Crystal, Symmetry, System, Functional, Remark, Result
"LaSc₀.₇₅Ga₀.₂₅O₃/PbHf₀.₂₅Zr₀.₇₅O₃ heterojunction, coherently strained to (001)-oriented PbHfO₃", -, -, an ML model of a dielectric-dependent hybrid + SOC, this method failed a lab check, electron barrier from the first layer into the second -2.02 eV
neodymium ditelluride, P2₁/c, (100)-oriented surface, an ML model of the study of adsorption in HSE06+D4 (starting from r²SCAN's structures), -, adsorption energy of H by HSE06+D4 0.90 eV
KCa3BAl2Ge3O14, P1, -, ML-r²SCAN+rVV10, -, shear modulus 43.6 GPa
Mg3CoO4, R-3, -, ML-r2SCAN, without LO-TO splitting, highest zone-center phonon frequency 577 cm⁻¹
TlSbBrF3, P-1, "(1-10) surface, from the bulk band edges", ML-HSE06, -, ionization potential 6.71 eV
amorphous SiO2/HfO2 with an oxide layer of 75% V and 25% Ge, -, -, ML-r2SCAN, a learned potential made the glass; this method failed a lab check; the HfO2 is largely crystalline, threshold shift -0.189 V
monolayer antimonene on AuIn2(111), -, -, ML-r²SCAN+rVV10, -, unrelaxed work of separation 0.55 J/m²
Ba in Mo at 700 K, -, -, ML-r2SCAN, -, free energy of segregation to grain boundaries -2.53 eV
Be2GeAs2, P21/c, "(11-1) surface, from the bulk band edges", ML-HSE06, -, ionization potential 4.86 eV
Au3Zn on ZnTe(110), -, -, ML-r²SCAN with HSE06 band edges, this method failed a lab check, electron barrier 1.23 eV
Ba(110) on LaAlO3(10−14) (rhombohedral perovskite structure), -, -, ML-r²SCAN+rVV10, this method failed a lab check, work of separation 1.02 J/m²
SmNiN (samarium nickel nitride), P6₃/mmc, -, ML-r2SCAN, -, plasma frequency 3.14 eV